ML-r²SCAN gives Ac4Zr3O12 (P1) a reflectance in the transparent region below the gap of 0.123.